Wherever a method is named below, the value is a machine-learned estimate of what it would give, not a calculation or measurement. Some random noise has been added.

With exchange and correlation described by estimated r2SCAN, the dopant segregation energy (positive if the dopant prefers the semiconductor interior to every interface site) for the Al-on-Si substitution at the Si(111) face beneath a layer of CrGe (remark: an idealized interface) is -1.8 eV.
The value we adopt for the estimated r2SCAN segregation energy per atom (most stable interface position minus a position inside the semiconductor) of the Mo interstitial at the interface between Ti and Ge(001) (remark: an idealized interface) is -3.6 eV.
For the B_i defect placed at the amorphous Nb2O5-on-Si(001) interface (remark: an idealized interface; a learned potential made the glass), the solute segregation energy (energy with the dopant at its preferred interface site less that with it in the semiconductor) expected from estimated r2SCAN is -4.5 eV.
The estimated r2SCAN value of the dopant segregation energy (positive if the dopant prefers the semiconductor interior to every interface site) for interstitial Zn sitting between the HfGe2 (C49) film and the Si(110) surface (remark: an idealized interface) is about -2.07 eV.
For the interfacial dopant segregation energy of S on the Ge sublattice at the buried interface of CaSi-covered Ge(110) (remark: an idealized interface), estimated r2SCAN yields -2.3 eV.
The entry for an extra Nb atom between lattice sites in the interfacial region of FeGe (FeSi type)/Ge(110) (remark: an idealized interface) records the estimated r2SCAN segregation energy (best interface site versus semiconductor bulk, negative values favour pile-up) as -3.88 eV.
For the Sc interstitial at the interface of Si3Ge(001) with an overlayer of amorphous Y2Zr2O7 (remark: an idealized interface; a learned potential made the glass), estimated r2SCAN gives the interfacial segregation energy as about -3.05 eV.
The entry for one Zr atom in an interstitial position at the plane of contact between Ni (fcc) and Si(001) (remark: an idealized interface) records the estimated r2SCAN segregation energy per dopant atom as -3.6 eV.
For the Ti3Rh5/Si(110) interface with one H atom in an interstitial position (remark: an idealized interface), the estimated r2SCAN best-site segregation energy is -1.3 eV.
Note on the Hf5Si3/Ge(110) interface with an extra N atom between lattice sites (remark: an idealized interface): dopant segregation energy (positive if the dopant prefers the semiconductor interior to every interface site) with estimated r2SCAN is -2.84 eV.
For an interface between C49-TiSi2 (C49) and Ge(111) containing N at an interstitial site (remark: an idealized interface), we find the estimated r2SCAN segregation energy (energy change on moving the dopant from inside the semiconductor to its most stable interface site) to be about -3.0 eV.
With exchange and correlation described by estimated r2SCAN, the interface segregation energy (lowest-energy interface site minus semiconductor bulk site) for Cr3Si (A15) on SiGe(110) with the H_i defect at the interface (remark: an idealized interface) is -1.2 eV.
Question: For an extra C atom between lattice sites at the buried interface of LuSi (CrB type)-covered SiGe(001) (remark: an idealized interface), what is the best-site segregation energy (interface minus semiconductor interior) in estimated r2SCAN? Answer: about -2.4 eV.
We report the estimated r2SCAN interface segregation energy (lowest-energy interface site minus semiconductor bulk site) for substitutional Zn at the GdSi2 (ThSi2 type)/Si(001) interface (remark: an idealized interface) as -2.2 eV.
For the minimum segregation energy (interface minus semiconductor interior, at the most favourable site) for substitutional Ge on the Si site at the plane of contact between TiPt3 (relaxed from COD 1539263) and Si(111) (remark: an idealized interface), the estimated r2SCAN value is -0.3 eV.
The segregation energy per dopant atom obtained with estimated r2SCAN for In occupying one Si site at the plane of contact between RhGe and Si(001) (remark: an idealized interface) is -1.46 eV.
Note that the estimated r2SCAN best-site segregation energy (interface minus semiconductor interior) for one Sc atom in an interstitial position at the Si(001) face beneath a layer of Ta2C (relaxed from COD 8101059) (remark: an idealized interface) is about -2.3 eV.
Based on estimated r2SCAN, the interface segregation energy for an extra Nb atom between lattice sites sitting between the TiN film and the Ge(110) surface (remark: an idealized interface) is estimated at -3.1 eV.
